Neural-network predictions:

Calculations on CaIrLiSe<sub>2</sub>O [R3m] with ML-r²SCAN + SOC yield a k-linear conduction-band spin-splitting coefficient of 0.3959 eV Å.

Calculations on S<sub>6</sub>H<sub>5</sub>BrN<sub>2</sub> [P2<sub>1</sub>/c] with ML-r²SCAN + SOC yield a k-linear conduction-band spin-splitting coefficient of 0.0000 eV Å.

Calculations on KLiDyPb<sub>2</sub>Cl<sub>9</sub> [P-1] with ML-r²SCAN + SOC yield a k-linear conduction-band spin-splitting coefficient of 0.0000 eV Å.

Calculations on Rb2Ti6O13 [C2/m] with ML-r²SCAN + SOC yield a k-linear conduction-band spin-splitting coefficient of 0.0000 eV Å.

Calculations on Te<sub>3</sub>SeBr<sub>8</sub>O<sub>4</sub> [P2<sub>1</sub>/c] with ML-r²SCAN + SOC yield a k-linear conduction-band spin-splitting coefficient of 0.0000 eV Å.

Calculations on ordered Ge<sub>0.25</sub>Sn<sub>0.75</sub>S [Pm] with ML-r²SCAN + SOC yield a k-linear conduction-band spin-splitting coefficient of 0.2516 eV Å.

Calculations on Mg3NbO5 [C2/m] with ML-r²SCAN + SOC yield a k-linear conduction-band spin-splitting coefficient of 0.0000 eV Å.

With ML-r²SCAN + SOC, we obtain for C<sub>6</sub>H<sub>14</sub>P<sub>8</sub>NiO<sub>2</sub> [P2<sub>1</sub>/c] a k-linear conduction-band spin-splitting coefficient of 0.0000 eV Å.